Crystal	Space group	Case	Method	Remark	Result
Cs₃PdTh₂Te₆	C2/m, No. 12	-	ML-r2SCAN+rVV10	-	estimated bandgap energy 0.07 eV
a-SiO₂/a-HfO₂ interface with Ag–Dy oxide interlayer (cation ratio 50:50)	-	-	ML-r²SCAN	a learned potential made the glass; this method failed a lab check; the HfO2 is largely crystalline	threshold voltage shift ΔV_th -0.835 V
ordered Na₁.₅Li₀.₅PtO₃	C2/m, No. 12	-	ML-r²SCAN	-	ΔH_f -1.39 eV atom⁻¹
Sr₂YSbO₆	P2₁/c, No. 14	W substituting for Sb	ML-r2SCAN with HSE06 band edges	further charges may be stable	(+/0) level relative to the valence band maximum 4.13 eV
Sc₂Ag₃Cu	R3̄m, No. 166	(0001) face	ML-r²SCAN	-	work function φ 3.56 eV
Li₃Bi	P6₃/mmc, No. 194	(0001) face	ML-r2SCAN+rVV10	-	specific surface energy 0.46 J m-2
Cr₄Ti₅GeO₁₈	P1̄, No. 2	-	ML-r2SCAN+U	-	bulk modulus B_0 222 GPa
SiS₂	I4̄2d, No. 122	Al substituting for Si	ML-HSE	further charges may be stable	(0/-) level relative to the valence band maximum 0.65 eV